Estimates for ideal, clean interfaces

P4₂/mnm MoO₂(100) grown on Pnma K₂SO₄(001) by surrogate r2SCAN+rVV10 (remark: this method failed a lab check: work of separation) → work of separation 0.3 J/m2
P4/mmm TiAl(101) grown on P3̄1m Li₂ZrF₆(101̄0) by surrogate r2SCAN+rVV10 (remark: this method failed a lab check: work of separation) → work of separation 0.4 J/m2
Pm-3m TaIr3(110) on P63/mmc Ti2GaC(0001) by surrogate r2SCAN+rVV10 → work of separation 6.1 J/m2
CuZn(110) on top of HfO₂(001) (tetragonal zirconia type) by surrogate r2SCAN+rVV10 (remark: this method failed a lab check: a work of adhesion's change between two substrates) → work of separation 0.9 J/m2
F4̄3m ZnS(110) grown on R3̄ ZnPdF₆(0001) by surrogate r2SCAN+rVV10 → work of separation 0.5 J/m2
Fm3̄m Al(111) grown on P6₃/mmc TaS₂(0001) by surrogate r2SCAN+rVV10 → work of separation 1.1 J/m2
P-421m BaTe3(100) on I-42d AgAlSe2(110) by surrogate r2SCAN+rVV10 → work of separation 0.4 J/m2
Pb(001) on top of rock salt-type ScN(001) by surrogate r2SCAN+rVV10 (remark: this method failed its lab check) → work of separation 0.6 J/m2
Al(001) on top of β-YF3-type YF₃(111) by surrogate r2SCAN+rVV10 (remark: this method failed a lab check: a work of adhesion's change between two substrates) → work of separation 0.4 J/m2
Pm3̄n Mo₃Si(111) grown on P6/mmm YSi₂(112̄0) by surrogate r2SCAN+rVV10 → work of separation 3.7 J/m2
Fm3̄m Ca(100) grown on Ibam SiS₂(110) by surrogate r2SCAN+rVV10 (remark: this method failed a lab check: work of separation) → work of separation 0.4 J/m2
P6₃/mmc V₂AlC(0001) grown on F4̄3m CdSe(111)A by surrogate r2SCAN+rVV10 (remark: this method failed a lab check: work of separation) → work of separation 2.5 J/m2
Pm-3m HoHg(111) on Pm-3m TiRu(111) by surrogate r2SCAN+rVV10 → work of separation 3.6 J/m2
P4/nmm NdOBr(001) grown on Im3̄ IrAs₃(100) by surrogate r2SCAN+rVV10 → work of separation 0.3 J/m2
P21/c ZrO2(11-1) on Fm-3m BaSe(100) by surrogate r2SCAN+rVV10 → work of separation 0.6 J/m2